None of the values below was calculated or measured; each is a machine-learned estimate of what the named method would yield. Some random noise has been added.

[surrogate r2SCAN] The interface segregation energy for a single S interstitial sitting between the Y2C (relaxed from COD 1531888) film and the Si(001) surface (remark: an idealized interface) is -3.3 eV.
The relaxed film-substrate work of separation that surrogate r2SCAN assigns to In(101) on Al-ended 211 MAX-type V2AlC(0001) with a sheet density of 7.7e14 Cl atoms per cm² between them (remark: not checked against measurements) is 0.03 J/m².
This section concerns GaN (P63mc) containing Al at an interstitial site and W at a site normally held by Ga as nearest neighbours, whose binding energy (separated minus paired, all defects neutral) in surrogate HSE06 is -0.8 eV.
Using surrogate r2SCAN+rVV10, we find that the work of separation for Bi(0001)/Ta2Si(101) (CuAl2 structure) with H at an areal density of 10.6 nm^-2 between film and substrate (remark: this method has passed no lab check, and failed one on pairs that react) is 1.0 J/m².
The predicted segregation energy (energy change on moving the dopant from inside the semiconductor to its most stable interface site) for a single Co interstitial in the interfacial region of YGe/SiGe(110) (remark: an idealized interface), using surrogate r2SCAN, is -1.6 eV.
Surrogate HSE06 | interstitial Cr and F occupying one Si site on neighbouring sites in SiGe (F-43m) (remark: all defects neutral) | defect-pair binding energy | 2.1 eV
For reference, the surrogate HSE06 neutral complex binding energy for Sb on the O sublattice with the Y_Ga substitutional defect as its nearest neighbour in Ga2O3 is about -0.96 eV.
The short answer is that the surrogate HSE06 interstitial-to-cluster binding energy for a complex of one vacancy and two Sb on adjoining lattice sites in Si (Fd-3m) with interstitial Zn attached (remark: all defects neutral) is 4.57 eV.
Our surrogate r2SCAN+rVV10 estimate of the relaxed separation energy per unit area for an interface holding a sheet density of 6.5e14 Mn atoms per cm² between Cu(001) and 4H-type SiC(11-20) (remark: this method failed its lab check) is 3.03 J/m2.
For the separation energy per unit area (after relaxation, impurity kept on the side that minimizes the energy) for the Mo(110)/N-ended ε-Fe2N-type Ta2N(11-21) interface with 1/2 ML of N (remark: this method has passed no lab check, and failed one on pairs that react), the surrogate r2SCAN+rVV10 value is about 3.3 J/m2.
The table lists the surrogate HSE06 complex binding energy (sum of the two neutral formation energies minus that of the neutral pair) for a defect pair in SiGe with the Al_Si substitutional defect next to the Li_i defect as 1.44 eV.
Applied to an interface between Ir and Si(001) containing an interstitial Ni atom (remark: an idealized interface), surrogate r2SCAN gives the energy of segregation (dopant at the optimal interface site minus dopant in the semiconductor) as about -1.89 eV.
The table lists the surrogate HSE06 binding energy (neutral pair relative to its separate neutral parts, positive if bound) for the 1NN complex of an interstitial O atom with substitutional Zn on the Ge site in SiGe (F-43m) as about 1.1 eV.
Surrogate r2SCAN puts the relaxed separation work (lower of the values for leaving the impurity on the film or on the substrate) for the interface between W(110) and TiSi-ended Mn5Si3-type Ti5Si3(10-11) containing O at 13.1 atoms per nm² (remark: not checked against measurements) at about 1.0 J/m².
Surrogate r2SCAN | the Sb(0001)-on-C-ended ζ-Fe2N-type W2C(110) interface carrying 3.3e14 atoms/cm² of O (remark: not checked against measurements) | relaxed work of adhesion | about 0.51 J/m²
The surrogate HSE06 data give the binding energy (neutral pair relative to its separate neutral parts, positive if bound) for the Te-on-S substitution and one Cr atom in place of a host Zn atom on neighbouring sites in ZnS (F-43m) as about 0.4 eV.
